Predictions of a model fitted to DFT for known or invented materials (not simulated directly)

Compound	Symmetry	Case	Functional	Remark	Result
tetragonal Tl2GaAlTe4	I-42m, #121	(102) slab, from the bulk band edges	ML-r2SCAN+rVV10	-	ionization potential 4.94 eV
HfOs on top of amorphous HfSiO4	-	-	ML-r2SCAN	a learned potential made the glass; this method failed a lab check	effective work function 4.05 eV